Estimates, from a fitted model

For each compound: ML-estimated isotropic shear modulus [GPa]; ML-estimated Debye temperature [K]; ML-estimated ΔH_f [eV/atom]
ScSmB2 (Amm2, no. 38): 69, 453, -0.62
Ti2Tb3: 22.1, 195, -0.07
Bi2BaO4: 18.3, 184, -1.80
Br5FeMn: 8.9, 150, -0.87
Ti2Zr2.85Er0.15: 34.1, 271, -0.05
Al2SrY2O7: 109, 655, -3.65
Cr0.4Ru0.6: 105, 428, 0.04
YFeSi2O7: 69, 591, -3.03
Cu2Ga0.08Ge0.92Se3: 21.8, 240, -0.31
Zn2AgNO5: 20.4, 273, -0.91
Cr2SbTaO8: 115, 571, -2.36
ZnTiF6: 30.7, 377, -3.26
Ca0.97Sr0.03H2O2: 20.8, 405, -2.05
PrMn2Fe10: 62, 366, 0.00
Ag5Ge4 (Pnma): 24.3, 225, 0.08
C2HfSi2: 126, 568, -0.47